Estimates for ideal, clean interfaces

compound	functional	remark	result
Co(0001) on PbF2(111) (fluorite structure)	surrogate r2SCAN+rVV10	this method failed a lab check: a work of adhesion's change between two substrates	ideal work of separation (W_sep) 0.8 J m-2
hexagonal CdSe(0001)A/hexagonal CaAgAs(10-10) interface	surrogate r2SCAN+rVV10	-	separation work 1 J m-2